The following values are all machine-learning estimates of the named functional's results, rather than calculations or measurements. Some random noise has been added.

For reference, the ML-predicted HSE06 interstitial trapping energy (energy before capture minus energy after, neutral charge states throughout) for the vacancy-dopant cluster P3V in Ge with the Na interstitial attached is 2.7 eV.
For reference, the ML-predicted r2SCAN bulk-to-interface segregation energy for interstitial H at the plane of contact between ScGe and Si(001) (remark: an idealized interface) is -1.4 eV.
Result for silicon containing the Na_i defect attached to the dopant-decorated vacancy Mg4V (remark: all defects neutral), ML-predicted HSE06 level, stepwise interstitial binding energy: about 1.6 eV.
In ML-predicted HSE06, the binding energy (neutral pair relative to its separate neutral parts, positive if bound) associated with the Te_O substitutional defect with As on the Al sublattice as its nearest neighbour in α-Al2O3 is 0.9 eV.
We report the ML-predicted r2SCAN relaxed interfacial work of separation for Pt(001) on Hf-ended SrHfO3(010) (orthorhombic perovskite structure) with 9.0 Cl atoms per square nanometre between them (remark: not checked against measurements) as 0.39 J/m².
